Values estimated by a neural network for real and hypothetical materials:

ordered PbZr0.8Ti0.2O3 (space group Cm), Nb_{Ti} center, in the growth regime where the defect forms most readily by ML-r2SCAN with HSE06 band edges (remark: further charges may be stable) => defect formation energy E^f for a mid-gap Fermi level 0.17 eV
amorphous ZrO2 covered by Mo3Ca by ML-r²SCAN (remark: a learned potential made the glass; this method failed a lab check) => metal gate effective work function 3.55 eV